Surrogate-model predictions

Compound & Space group & Case & Functional & Remark & Transition level above valence band (+3/+2) [eV] \\
\hline
monoclinic HfO2 & P21/c & B on Hf's site next to W on Hf's site & ML-hybrid DFT (HSE06) & shallow levels aren't counted & 0.23 \\